Properties predicted by machine learning for real and hypothetical materials (not first-principles results)

[ML-r2SCAN meta-GGA] Sr3Al2O6 [I4/mmm], (001) surface, from the bulk band edges: ionisation energy = 3.78 eV
[ML-HSE06 hybrid DFT] Al3Mg2LiTe7 (101) [C2, #5], from the bulk band edges: ionisation energy = 6.21 eV